GaSb(110) on top of Mg$_{3}$Sb$_{2}$(10-11) by ML-r2SCAN+rVV10 (remark: this method failed a lab check) => ideal work of separation 0.5 J/m2
Zn$_{3}$Bi$_{4}$O$_{6}$F$_{6}$ [#217], neutral O vacancy, oxygen-rich environment by ML-r2SCAN => ΔE$_{f}$ 3.9 eV